Ti3Al8 [C2/m] / ML-r²SCAN / 66 component of the elastic stiffness tensor in Voigt notation 105 GPa
intermetallic Mg2Ti12Ga13Ru3 [I4/mmm] / ML-r²SCAN / 66 component of the elastic stiffness tensor in Voigt notation 80 GPa
Mg2CdS3 (magnesium cadmium sulfide) [C2/m] / ML-r²SCAN+rVV10 / 66 component of the elastic stiffness tensor in Voigt notation 47 GPa
Sr3ZrSe5 (strontium zirconium selenide) [C2/c] / ML-r²SCAN / 66 component of the elastic stiffness tensor in Voigt notation 25 GPa
intermetallic Cu2AgSn [P4/mmm] / ML-r²SCAN / 66 component of the elastic stiffness tensor in Voigt notation 41 GPa
ErHf4NbSi4 [P4/m] / ML-r²SCAN / 66 component of the elastic stiffness tensor in Voigt notation 89 GPa
CuCaTi2O6 (copper calcium titanium oxide) [Cmcm] / ML-r²SCAN / 66 component of the elastic stiffness tensor in Voigt notation 78 GPa
WRh2Ir [Ama2] / ML-r²SCAN / 66 component of the elastic stiffness tensor in Voigt notation 146 GPa
Lu2ScInO6 (lutetium scandium indium oxide) [P21/c] / ML-r²SCAN / 66 component of the elastic stiffness tensor in Voigt notation 92 GPa
intermetallic Ni2Rh4GaAl [P4/mmm] / ML-r²SCAN / 66 component of the elastic stiffness tensor in Voigt notation 76 GPa
intermetallic MgLa4Sn6 [I-42m] / ML-r²SCAN / 66 component of the elastic stiffness tensor in Voigt notation 32 GPa
C4H12F2Tl2N2O8P2 [P-1] / ML-r²SCAN+rVV10 / 66 component of the elastic stiffness tensor in Voigt notation 10 GPa
intermetallic Cu6Bi2Zn [Fmmm] / ML-r²SCAN / 66 component of the elastic stiffness tensor in Voigt notation 29 GPa
intermetallic W4Nb3Cr [P4/mmm] / ML-r²SCAN / 66 component of the elastic stiffness tensor in Voigt notation 76 GPa
NiGaScS4 [Imma] / ML-r²SCAN / 66 component of the elastic stiffness tensor in Voigt notation 32 GPa
intermetallic Sc2Pd2Ga [Immm] / ML-r²SCAN / 66 component of the elastic stiffness tensor in Voigt notation 56 GPa